These calculated values have been blurred a little, so none is exact

approximate DFT-HSE06 run on HfO2 (Pca21), F on O's site next to Sr on Hf's site finished: binding energy (positive if they attract) (F_O(-1) + Sr_Hf(-2) → F_O–Sr_Hf(-3)) = 0.22 eV
approximate DFT-HSE06 run on low quartz (silicon(IV) oxide), Zr-S pair (Zr_Si–S_O) finished: binding energy (positive if they attract) (S_O(+1) + Zr_Si(0) → S_O–Zr_Si(+1)) = 0.96 eV
approximate DFT-HSE06 run on c-elemental silicon, N-C pair (N_i–C_Si) finished: binding energy (positive if they attract) (C_Si(0) + N_i(0) → C_Si–N_i(0)) = 0.91 eV
approximate DFT-HSE06 run on beta-trisilicon tetranitride (P63/m), H-Ti pair (H_i–Ti_Si) finished: binding energy (positive if they attract) (between neutral defects) = 1.5 eV
approximate DFT-HSE06 run on monoclinic ZrO2 (P21/c), Mg on Zr's site next to Ti on Zr's site finished: binding energy (positive if they attract) (Fermi level at the conduction band's bottom) = -0.5 eV
approximate DFT-HSE06 run on β-gallium sesquioxide, Sn-S pair (Sn_Ga–S_O) finished: binding energy (positive if they attract) (between neutral defects) = -0.44 eV
approximate DFT-HSE06 run on wurtzite AlN (P63mc), Hf on Al's site next to Hf on Al's site finished: transition level above valence band (0/-1) = 4.84 eV
approximate DFT-HSE06 run on bromellite (beryllium monoxide), vacancy-vacancy pair (V_Be–V_Be) (remark: v_Be–v_Be(-4) may not be converged; v_Be–v_Be can rearrange into a lower defect) finished: binding energy (positive if they attract) (v_Be(-2) + v_Be(-2) → v_Be–v_Be(-4)) = -2.47 eV
approximate DFT-HSE06 run on α-aluminum(III) oxide (R-3c), C-C pair (C_O–C_O) (remark: C_O–C_O(+4) may not be converged; the host may rearrange around C_O–C_O(+4); a level of C_O–C_O may be missing) finished: transition level below conduction band (+4/+2) = 6.01 eV
approximate DFT-HSE06 run on 4H-SiC (P63mc), B on C's site next to a vacancy of Si (remark: B_C–v_Si(-1) can rearrange into a lower defect; B_C–v_Si can rearrange into a lower defect; v_Si can rearrange into a lower defect) finished: binding energy (positive if they attract) (B_C(-1) + v_Si(0) → B_C–v_Si(-1)) = 1.65 eV
approximate DFT-HSE06 run on rock-salt magnesium monoxide, Sc-Al pair (Sc_Mg–Al_Mg) finished: transition level above valence band (+2/+1) = 6.04 eV
approximate DFT-r2SCAN run on InP (F-43m), Be migration by the interstitial mechanism, zinc-blende, charge +2 finished: migration barrier (in all three dimensions) = 0.83 eV
approximate DFT-HSE06 run on zinc-blende SiGe, vacancy-As pair (V_Si–As_Si), an ordered alloy (remark: As_Si–v_Si(-1) can rearrange into a lower defect; As_Si–v_Si(-2) can rearrange into a lower defect) finished: transition level above valence band (-1/-2) = 0.8 eV
approximate DFT-r2SCAN run on rhombohedral lanthanum aluminium oxide, interstitial Au (Au_i) diffusion, charge state +3 finished: migration barrier (in all three dimensions) = 3.05 eV
approximate DFT-HSE06 run on hexagonal La2O3 (P-3m1), C on O's site (remark: the host may rearrange around C_O(+6); C_O(+6) may not be converged; the host may rearrange around C_O(+4)) finished: transition level below conduction band (+6/+4) = 3.09 eV
approximate DFT-r2SCAN run on zinc-blende gallium monophosphide, interstitial Zn (Zn_i) diffusion, charge state +2 finished: migration barrier (in all three dimensions) = 0.5 eV
approximate DFT-HSE06 run on monoclinic hafnium zirconate (Pc), Ta-Al pair (Ta_Hf–Al_Zr), an ordered alloy finished: binding energy (positive if they attract) (Al_Zr(-1) + Ta_Hf(+1) → Al_Zr–Ta_Hf(0)) = 0.49 eV
approximate DFT-HSE06 run on cubic Sc2O3 (Ia-3), Al on Sc's site next to a vacancy of Sc finished: binding energy (positive if they attract) (Al_Sc(0) + v_Sc(-3) → Al_Sc–v_Sc(-3)) = 0.09 eV